# Approximate values from a learned model for known or invented materials

crystal & symmetry & functional & electron-phonon resistivity at 300 K [micro-ohm cm] \\
\hline
Cr₃CN & #47 & ML-r2SCAN & 55 \\
BaCdZn & C2/m & ML-r2SCAN & 71 \\
Th₂BC & #63 & ML-r2SCAN & 58 \\
Sc-Nb-Tc compound ScNb₂Tc₂ & #166 & ML-r2SCAN & 15.8 \\